{"formula": "CuCdPtO4", "sg": "Imma", "xc": "ML-r2SCAN", "remark": "without LO-TO splitting", "top zone-centre optical mode [cm-1]": 628}
{"formula": "platinum monobismuthide on a gallium arsenide (110) substrate", "xc": "ML-r2SCAN with HSE06 band edges", "remark": "this method failed a lab check", "n-SBH [eV]": 0.77}
{"formula": "Mg₄Au₃Zn", "sg": "P4/mmm, #123", "xc": "ML-r2SCAN", "bulk elastic modulus [GPa]": 81}
{"formula": "TiAu₄", "sg": "Immm, #71", "xc": "ML-HSE06", "predicted energy band gap [eV]": 0.00}
{"formula": "ScGa₂YO₆", "sg": "C2/c, #15", "case": "hydrogen interstitial", "xc": "an ML model of the study of a defect (r2SCAN, against HSE06's band edges)", "remark": "further charges may be stable", "defect formation energy for a midgap Fermi level, minimized over the allowed atomic chemical potentials [eV]": 0.49}
{"formula": "In₀.₇₅Ga₀.₂₅As₀.₈₁₂₅P₀.₁₈₇₅/magnesium selenide heterojunction, (110) orientation, at the in-plane lattice constant of GaAs", "xc": "ML-HSE06 + SOC", "remark": "this method failed a lab check", "conduction-band offset (second layer minus the first layer) [eV]": 0.76}
{"formula": "BaSr2CaTe4", "sg": "P2/m", "xc": "ML-r2SCAN+rVV10", "remark": "without LO-TO splitting", "top zone-centre optical mode [cm-1]": 168}
{"formula": "non-crystalline B₁₉Ti₃₉Zr₄₂", "xc": "ML-r2SCAN", "remark": "a learned potential made the glass", "mass density (ρ) [g/cm3]": 5.55}
{"formula": "iridium oxide (100)–ruthenium (0001) interface", "xc": "ML-r2SCAN+rVV10", "remark": "this method failed a lab check", "interfacial cleavage energy [J m-2]": 3.44}
{"formula": "La₆In₃SnBi₃", "sg": "C2, #5", "xc": "ML-HSE06", "predicted energy band gap [eV]": 0.00}
{"formula": "O₁₃Co₂", "sg": "C2/m, #12", "xc": "ML-r2SCAN", "ΔE_f [eV atom⁻¹]": -0.29}
{"formula": "Sc₄ReCo₂", "sg": "P2₁/m, #11", "xc": "ML-r2SCAN", "ΔE_f [eV atom⁻¹]": -0.12}
{"formula": "difluorophosphoric anhydride", "sg": "Pcca, #54", "case": "(100) surface plane, from the bulk band edges", "xc": "ML-r2SCAN", "ionization energy [eV]": 8.78}
{"formula": "cubic lithium chloride (100) with a hexagonal lanthanum (0001) overlayer", "xc": "ML-r2SCAN+rVV10 with HSE06 band edges", "remark": "this method failed a lab check", "n-SBH [eV]": 2.49}
{"formula": "lead titanate/Sr₀.₅Ba₀.₅HfO₃ heterojunction, (001) orientation, at the in-plane lattice constant of Ba₀.₅Pb₀.₅TiO₃", "xc": "an ML model of a dielectric-dependent hybrid + SOC", "remark": "this method failed a lab check", "valence-band offset (first layer minus the second layer) [eV]": 1.47}
{"formula": "SrN₂I₂", "sg": "C2/m, #12", "case": "strontium on the nitrogen site", "xc": "ML-HSE06", "remark": "further charges may be stable", "(1+/0) CTL above the VBM [eV]": 3.26}
{"formula": "InSbTe", "sg": "P2₁/m, #11", "xc": "ML-r2SCAN", "average electron effective mass [mₑ]": 0.247}
{"formula": "Hf(Se₂O₅)(SeO₄)", "sg": "Cc, #9", "xc": "ML-HSE06", "predicted energy band gap [eV]": 5.28}
{"formula": "1L-HfS₂ on an indium (101) electrode", "xc": "ML-r2SCAN+rVV10", "unrelaxed W_sep [J m-2]": 0.50}
{"formula": "La5Ga2Si3B", "sg": "I4/mcm", "case": "(101) surface", "xc": "ML-r2SCAN", "WF [eV]": 2.88}
{"formula": "Ba4OF6", "sg": "P2", "case": "interstitial F, in the growth that favours it most", "xc": "ML-r2SCAN with HSE06 band edges", "remark": "further charges may be stable", "E_form (E_F at midgap) [eV]": -0.55}
{"formula": "Mg2In2O5", "sg": "Ima2", "case": "Li on Mg's site", "xc": "ML-DD-RSH-CAM", "remark": "further charges may be stable", "acceptor ionization energy (0/1-) [eV]": 1.80}
{"formula": "GaCrF6", "sg": "R-3", "case": "(01-12) surface, from the bulk band edges", "xc": "ML-r2SCAN+U", "ionization energy [eV]": 9.83}
{"formula": "Y₂MnHfO₆", "sg": "P2₁/c, #14", "xc": "ML-r2SCAN+U", "bulk elastic modulus [GPa]": 162}